# Predictions of a model fitted to DFT for real and hypothetical materials (not simulated directly)

CaSi2Se5 [Pbam] was studied in ML-r2SCAN with spin–orbit coupling, where its coefficient α of the SOC-induced valence-band spin splitting equals 0.0000 eV Å.